Rough figures, taken from calculations and perturbed at random

approximate HSE06 run on monoclinic HfO2, Zr_Hf-Cu_i complex finished: binding energy (attraction positive) for Zr_Hf(0) + Cu_i(+2) → Zr_Hf–Cu_i(+2) = 0.23 eV